Machine-learned estimates follow: all values approximate what the named method would give, and none is a calculation or measurement. Some random noise has been added.

Method: ML-HSE06; property: binding energy (positive if they attract) (between neutral defects); structure: phosphorus replacing oxygen adjacent to an interstitial carbon atom in zircon-type HfSiO$_{4}$; value: about 3.1 eV.
Note that the ML-HSE06 complex binding energy (positive if bound) for neutral defects for an As–Na defect pair (As_Hf–Na_i) in monoclinic hafnium(IV) oxide is about 1.9 eV.
When interstitial C next to interstitial Hf in 3C-SiC (F-43m) is treated with ML-HSE06, the binding energy of the complex (neutral pair from neutral constituents, positive if bound) is 2.42 eV.
Our ML-HSE06 estimate of the stepwise interstitial binding energy for chromium at an interstitial site attached to the vacancy-centred CV cluster in diamond cubic Si (Fd-3m) (remark: all defects neutral) is 3.9 eV.
Density functional theory with ML-HSE06 puts the binding energy of the complex (> 0 is attractive) for neutral pair from neutral constituents for Cl on O's site next to interstitial B in wurtzite ZnO (P63mc) at -1.03 eV.
